Machine-learning estimates, not calculations

Calculations on the tetragonal Ba$_{3}$In$_{2}$O$_{6}$(001)/defect chalcopyrite ZnIn$_{2}$Te$_{4}$(100) interface with ML-r2SCAN+rVV10 yield a work of separation (WoS) of 0.37 J m⁻².

With ML-r2SCAN+rVV10, we obtain for the fcc Al(111)/hexagonal Na$_{3}$P(0001) interface (remark: this method failed a lab check: work of separation) a work of separation (WoS) of 0.68 J m⁻².

Calculations on the cubic SrF$_{2}$(110)/cubic Ag$_{2}$O(110) interface with ML-r2SCAN+rVV10 yield a work of separation (WoS) of 0.81 J m⁻².

Calculations on the cubic NbRuSb(110)/cubic CdS(110) interface with ML-r2SCAN+rVV10 yield a work of separation (WoS) of 1.82 J m⁻².

Calculations on the orthorhombic InS(100)/orthorhombic BaTiO$_{3}$(010) interface with ML-r2SCAN+rVV10 yield a work of separation (WoS) of 0.6 J m⁻².

With ML-r2SCAN+rVV10, we obtain for the L12 NbIr$_{3}$(100)/hexagonal Mg(10$\bar{1}$1) interface a work of separation (WoS) of 3.8 J m⁻².

With ML-r2SCAN+rVV10, we obtain for the hexagonal Sr(0001)/tetragonal Ni$_{3}$P(101) interface a work of separation (WoS) of 2.2 J m⁻².

With ML-r2SCAN+rVV10, we obtain for the rutile CoF$_{2}$(110)/cubic CdTe(110) interface a work of separation (WoS) of 0.68 J m⁻².

Calculations on I4/mcm SrS2(112) on P3121 Te(10-10) with ML-r2SCAN+rVV10 yield a work of separation (WoS) of 0.51 J m⁻².

With ML-r2SCAN+rVV10, we obtain for the body-centered tetragonal In(110)/hexagonal Pm(0001) interface a work of separation (WoS) of 2.1 J m⁻².

With ML-r2SCAN+rVV10, we obtain for a Tl(0001) coating on ZrC(110) (remark: this method has passed no lab check, and failed one on pairs that react) an interfacial cleavage energy of 1.83 J m⁻².

Calculations on the trigonal Sb$_{2}$Te(0001)/tetragonal CuAl$_{2}$(211) interface with ML-r2SCAN+rVV10 yield a work of separation (WoS) of 0.9 J m⁻².

Calculations on the hexagonal CdS(10$\bar{1}$0)/tetragonal Sr$_{4}$P$_{2}$O(110) interface with ML-r2SCAN+rVV10 yield a work of separation (WoS) of 0.87 J m⁻².

With ML-r2SCAN+rVV10, we obtain for the tetragonal BAsO$_{4}$(100)/rock-salt NiO(100) interface a work of separation (WoS) of 0.77 J m⁻².

Calculations on the cubic LaSn$_{3}$(110)/tetragonal Nb$_{3}$Si(100) interface with ML-r2SCAN+rVV10 yield a work of separation (WoS) of 2.72 J m⁻².

With ML-r2SCAN+rVV10, we obtain for Fddd TiSi2(010) on Im-3m Li(100) a work of separation (WoS) of 1.89 J m⁻².

With ML-r2SCAN+rVV10, we obtain for I-4 Zr3Te(110) on P-3m1 MgO2H2(0001) (remark: this method failed a lab check: work of separation) a work of separation (WoS) of 1.08 J m⁻².

Calculations on a CuAu(101) coating on polar orthorhombic hafnia-structured ZrO$_{2}$(100) with ML-r2SCAN+rVV10 (remark: this method failed a lab check: a work of adhesion's change between two substrates) yield an interfacial cleavage energy of 0.92 J m⁻².

Calculations on the cubic YH$_{2}$(110)/half-Heusler ZrCoBi(110) interface with ML-r2SCAN+rVV10 (remark: this method failed a lab check: work of separation) yield a work of separation (WoS) of 1.74 J m⁻².

Calculations on Pnma NiGe(001) on Fm-3m Ir(111) with ML-r2SCAN+rVV10 yield a work of separation (WoS) of 3.5 J m⁻².

Calculations on the rhombohedral LaCuO$_{3}$(01$\bar{1}$2)/cubic HfRu(110) interface with ML-r2SCAN+rVV10 yield a work of separation (WoS) of 6.39 J m⁻².

With ML-r2SCAN+rVV10, we obtain for the fcc Pt(100)/NaTl-type LiGa(100) interface a work of separation (WoS) of 4.27 J m⁻².

Calculations on I4/mcm Pt3Ge(101) on Fm-3m ErAs(100) with ML-r2SCAN+rVV10 yield a work of separation (WoS) of 2.24 J m⁻².

Calculations on P63/mmc Tl(0001) on F-43m GaSb(110) with ML-r2SCAN+rVV10 (remark: this method failed a lab check: work of separation) yield a work of separation (WoS) of 0.59 J m⁻².

Calculations on Fd-3m C(110) on Pbcn Rh2O3(100) with ML-r2SCAN+rVV10 yield a work of separation (WoS) of 3.16 J m⁻².

With ML-r2SCAN+rVV10, we obtain for C2/m Hf2Te(001) on Pm-3m AuZn(110) a work of separation (WoS) of 1.42 J m⁻².

Calculations on the cubic TmAu(100)/tetragonal SrGa$_{4}$(103) interface with ML-r2SCAN+rVV10 yield a work of separation (WoS) of 2.19 J m⁻².

With ML-r2SCAN+rVV10, we obtain for P-6m2 WC(10-11) on Im-3m K(110) a work of separation (WoS) of 0.95 J m⁻².

With ML-r2SCAN+rVV10, we obtain for the CsCl-type TlCl(110)/cubic PbTe(110) interface a work of separation (WoS) of 0.45 J m⁻².

With ML-r2SCAN+rVV10, we obtain for the cubic LaPd$_{3}$(100)/TiO$_{2}$(100) (P4$_{2}$/mnm) interface (remark: this method failed a lab check: work of separation) a work of separation (WoS) of 1.49 J m⁻².

Calculations on the cubic Si(110)/cubic Xe(111) interface with ML-r2SCAN+rVV10 yield a work of separation (WoS) of 0.18 J m⁻².

With ML-r2SCAN+rVV10, we obtain for a Ta(110) coating on Ta-terminated Ta$_{2}$B(001) (remark: this method has passed no lab check, and failed one on pairs that react) an interfacial cleavage energy of 4.96 J m⁻².